Task: estimate the ML-r²SCAN result for Os on AlGaN2(10-10).
Answer: interfacial energy 3.47 J/m2

Task: estimate the ML-r²SCAN+U result for ScFe3SnO8 [#166] (remark: without LO-TO splitting).
Answer: top zone-centre optical mode 716 cm^-1

Q: What does ML-r²SCAN give for the crystalline Cr3TcN4/a-ZrO2 interface (remark: a learned potential made the glass)?
A: The unrelaxed work of separation is 2.18 J/m2.

Q: What does ML-r²SCAN+rVV10 give for Bi2O3-ZrO2 glass (molar ratio 56.2:43.8) (remark: a learned potential made the glass)?
A: The formation energy per atom (E_form) is -2.04 eV/atom.

Q: What does ML-r²SCAN+rVV10 give for amorphous Zr75Nb14La11 oxide (remark: a learned potential made the glass)?
A: The Young's modulus is 124 GPa.

Task: estimate the ML-r²SCAN result for Cr3Ga on a SiGe(110) substrate.
Answer: interfacial energy 1.31 J/m2

Q: What does ML-r²SCAN+rVV10 with HSE06 band edges give for hexagonal SrAgP(10-12)/orthorhombic Cu3PSe4(010)?
A: The valence band offset ΔEv (positive if lower in Cu3PSe4) is 0.76 eV.

Task: estimate the ML-r²SCAN+rVV10 with HSE06 band edges result for Fdd2 PtF4(100) on P42/mnm TiO2(110).
Answer: valence band offset ΔEv (positive if lower in TiO2) -0.47 eV

Q: What does ML-r²SCAN+U give for Sr2MnMoO6 [#87]?
A: The CBM effective mass is 1.54 mₑ.

Task: estimate the ML-HSE result for the (100) surface of Be3VTe4 [P-43m] (from the bulk band edges).
Answer: ionization potential 5.19 eV

Q: What does ML-r²SCAN give for Sb43Se33Te20S4 glass (remark: a learned potential made the glass)?
A: The low-frequency dielectric constant is 37.2.

Q: What does ML-r²SCAN give for PbLu2S4 [#62] (temperature: 300)?
A: The isotropic average of the lattice thermal conductivity tensor at 300 K without isotopic disorder (phonon Boltzmann equation, r2SCAN meta-GGA) is 0.83 W/m-K.

Task: estimate the ML-r²SCAN+rVV10 result for ordered Cs0.5Li0.5TaO3 [#123].
Answer: predicted electronic band gap 2.55 eV

Task: estimate the ML-r²SCAN+rVV10 result for amorphous S64Si27Sn9 oxide (remark: a learned potential made the glass).
Answer: formation energy per atom (E_form) -2.03 eV/atom

Task: estimate the ML-r²SCAN+rVV10 result for HfO2-ZrO2-SiO2-TiO2 glass (35 mol% ZrO2, 12 mol% SiO2 and 5 mol% TiO2, balance HfO2) (remark: a learned potential made the glass).
Answer: gravimetric density 6.96 g/cm³

Q: What does ML-HSE give for a (3 1 -2) slab of KIn3S5 [#12] (from the bulk band edges)?
A: The ionization potential is 6.37 eV.

Q: What does ML-r²SCAN+rVV10 with HSE06 band edges give for cubic CdSe(110)/trigonal CaZn2As2(10-11)?
A: The valence band offset ΔEv (positive if lower in CaZn2As2) is -1.36 eV.

Q: What does ML-r²SCAN give for AgBa4CuO4(TiO3)2 [#121] (remark: without LO-TO splitting)?
A: The top zone-centre optical mode is 747 cm^-1.

Task: estimate the ML model of a dielectric-dependent hybrid+SOC result for β-Al1.25In0.25Ga0.5O3/β-Al1.25Ga0.75O3 on β-AlGaO3(001) (remark: this method failed a lab check).
Answer: conduction band offset ΔEc (positive if lower in β-Al1.25In0.25Ga0.5O3) 0.54 eV

Task: estimate the ML-r²SCAN with HSE06's shift result for Al2O3-CaO-HfO2 glass (molar ratio 69.5:15.3:15.3) (remark: a learned potential made the glass; this method failed a lab check).
Answer: predicted Tauc gap 5.87 eV

Task: estimate the ML-r²SCAN result for LiNbOsGe [P-1] (temperature: 300).
Answer: isotropic average of the lattice thermal conductivity tensor at 300 K without isotopic disorder (phonon Boltzmann equation, r2SCAN meta-GGA) 16.0 W/m-K

Task: estimate the ML-r²SCAN with HSE06's shift result for ZrO2-PbO glass (molar ratio 62:38) (remark: a learned potential made the glass; this method failed a lab check).
Answer: predicted Tauc gap 3.43 eV

Task: estimate the ML-GW (G0W0 from HSE06) result for Ag2HgSiTe2Se2 [#5].
Answer: predicted electronic band gap 1.21 eV

Q: What does ML-r²SCAN give for Ca6Y3Ru3Pt5 [#5]?
A: The unscreened plasma frequency is 2.16 eV.

Task: estimate the ML-r²SCAN result for Se63As19Sb18 glass (remark: a learned potential made the glass).
Answer: low-frequency dielectric constant 17.5

Q: What does ML-r²SCAN+rVV10 give for hexagonal TaB2(10-12) deposited on cubic BaSnO3(100) (remark: this method failed a lab check)?
A: The interface separation energy is 3.06 J/m2.

Task: estimate the ML-r²SCAN result for a (2 1 1) slab of ScNiPdZn [#216].
Answer: surface energy σ 1.56 J/m2

Q: What does ML-r²SCAN, quasi-harmonic to first order give for Sc2LaC3 [I4/mmm]?
A: The r2SCAN-calculated average linear thermal expansivity at T = 300 K is 8.0 ppm/K.

Task: estimate the ML-r²SCAN result for ErNi2B2 [#15].
Answer: compression modulus 178 GPa

Task: estimate the ML-r²SCAN+U result for NaLi2NbO4 [I-42m].
Answer: ΔEf -2.52 eV/atom

Q: What does ML-r²SCAN give for ZrMn2Nb4Hg2C4 [#64]?
A: The compression modulus is 157 GPa.

Q: What does ML-r²SCAN give for Ag at infinite dilution in titanium [#194]?
A: The heat of solution with respect to the pure elemental solute is 0.43 eV.